Neural-network predictions for known or invented materials (not first-principles results)

crystal & symmetry & theory & energy of adsorption of oxygen from D4-corrected HSE06 [eV] \\
\hline
FrTe2O6(01-12) & No. 166 & an ML model of the study of adsorption in HSE06+D4 (starting from r2SCAN+rVV10's structures) & 2.95 \\